| compound | method | remark | φBn [eV] |
|---|---|---|---|
| TiSb on Ge(111) | ML-r²SCAN with HSE06 band edges | this method failed a lab check | 0.49 |
| TiRe/Si(110) Schottky contact, with Pt segregated at the interface | ML-r²SCAN with HSE06 band edges | this method failed a lab check | 0.51 |
| YTe/Si(111) Schottky contact, with Sc segregated at the interface | ML-r²SCAN with HSE06 band edges | this method failed a lab check | 0.34 |
| Sc3Si5/ZnO(0001) Schottky contact | ML-r²SCAN with HSE06 band edges | this method failed a lab check | -0.60 |
| YB12/SiGe(110) Schottky contact | ML-r²SCAN with HSE06 band edges | this method failed a lab check | 0.64 |
| Mg2Y on AlGaN2(000-1) | ML-r²SCAN with HSE06 band edges | this method failed a lab check | 1.64 |
| Hf/Ge(110) Schottky contact | ML-r²SCAN with HSE06 band edges | this method failed a lab check | 0.54 |
| Ca5Si3 on GaN(10-10) | ML-r²SCAN with HSE06 band edges | this method failed a lab check | 1.04 |
| Nb5Si3/SiGe(110) Schottky contact | ML-r²SCAN with HSE06 band edges | this method failed a lab check | 0.58 |
| Ho on 4H-SiC(000-1) | ML-r²SCAN with HSE06 band edges | this method failed a lab check; 4f levels left out | 2.20 |
| ErAu2 on Si(001) | ML-r²SCAN with HSE06 band edges | this method failed a lab check; 4f levels left out | 0.24 |
| La3Se4 on GaN(0001) | ML-r²SCAN with HSE06 band edges | this method failed a lab check | 0.06 |
| TiRh3/AlGaAs2(110) Schottky contact | ML-r²SCAN with HSE06 band edges | this method failed a lab check | 0.84 |
| ZrRuSi/GaN(000-1) Schottky contact | ML-r²SCAN with HSE06 band edges | this method failed a lab check | 1.07 |
| ZrNi2Ga/3C-SiC(110) Schottky contact | ML-r²SCAN with HSE06 band edges | this method failed a lab check | 0.63 |
| Ru2Si/6H-SiC(000-1) Schottky contact | ML-r²SCAN with HSE06 band edges | this method failed a lab check | 1.09 |
| RuAl/Si(001) Schottky contact, with C segregated at the interface | ML-r²SCAN with HSE06 band edges | this method failed a lab check | 0.67 |
| AuCu/Cd2SeTe(110) Schottky contact | ML-r²SCAN with HSE06 band edges | this method failed a lab check | 0.05 |
| ScNi2 on Ge(111) | ML-r²SCAN with HSE06 band edges | this method failed a lab check | 0.39 |
| GdSi on AlGaN2(10-10) | ML-r²SCAN with HSE06 band edges | this method failed a lab check; 4f levels left out | 1.68 |
| Pd on SiGe(001) | ML-r²SCAN with HSE06 band edges | this method failed a lab check | 0.75 |
| NiGe/O-terminated diamond(001) Schottky contact | ML-r²SCAN with HSE06 band edges | this method failed a lab check | 3.32 |
| Ru2B3/diamond(001) Schottky contact | ML-r²SCAN with HSE06 band edges | this method failed a lab check | 4.70 |
| ScNi2/O-terminated diamond(001) Schottky contact | ML-r²SCAN with HSE06 band edges | this method failed a lab check | 3.71 |